Formula	Symmetry	Functional	Remark	Estimated band gap [eV]
Sm4O3(SbO3)2	P21	ML-HSE06	4f levels left out	3.65